amorphous Mg40Al9Se51 by ML-r2SCAN (remark: a learned potential made the glass) → static dielectric constant 10.5
Cu3Ge(100)/Si2N2O(110) contact by ML-r2SCAN+rVV10 with HSE06 band edges (remark: this method failed a lab check) → electron barrier 4.23 eV
BeZnSn2As4 (I-4, No. 82), vanadium-for-Sn substitution by ML-HSE06 (remark: further charges may be stable) → transition level above valence band (+1/0) 0.01 eV
Ca6Zr6Cr9Si8Rh7 (Pm, No. 6), single Rh ↔ Cr site swap, charge: 0 by ML-r2SCAN → energy to exchange two nearby atoms 0.18 eV
OsCd3 (P42/mnm, No. 136) by ML-r2SCAN → formation energy 0.20 eV per atom
amorphous SiO2/HfO2 interface modified by an oxide layer of 75 at.% In and 25 at.% Sc on a cation basis by ML-r2SCAN (remark: a learned potential made the glass; this method failed a lab check; the HfO2 is largely crystalline) → threshold shift -0.135 V
In4GeS4 (Pa-3, No. 205), La-for-S substitution (La_S) by an ML model of the study of a defect (r2SCAN, against HSE06's band edges, with one trapped carrier's self-interaction removed) (remark: further charges may be stable) → defect's formation energy in mid-gap, under the growth that favours it 2.14 eV
TcRhIn(110) (I4mm, No. 107) by ML-r2SCAN → work function 4.52 eV
Ho2TeS2 (P-3m1, No. 164) by ML-r2SCAN+rVV10, quasi-harmonic to first order → mean linear thermal expansion at 300 K by r2SCAN 9.1 10⁻⁶/K
La(001) deposited on NiSi(011) (MnP structure) by ML-r2SCAN+rVV10 (remark: this method failed a lab check) → work of separation 3.15 J/m²
LuMnAlGe(010) (Cmcm, No. 63) by ML-r2SCAN → work function 3.89 eV
YMgAlSe4 (Imma, No. 74), Zr-for-Y substitution (Zr_Y) by ML-DD-RSH-CAM (remark: further charges may be stable) → transition level above valence band (+1/0) 1.64 eV
MnFe2Zn (P4/mmm, No. 123) by ML-r2SCAN → plasma frequency 4.49 eV
MnSiF6 (R-3, No. 148), 300 K by ML-r2SCAN+U → isotopically pure lattice thermal conductivity 3.6 W/(m K)
Sr0.5Ba0.5HfO3–KNbO3 heterointerface, coherently strained to (001)-oriented PrScO3 by an ML model of a dielectric-dependent hybrid + SOC (remark: this method failed a lab check) → electron barrier from the first layer into the second -2.67 eV
Ta2CO (P63/mmc) by ML-r2SCAN → phonon-limited resistivity at 300 K 33.1 μΩ cm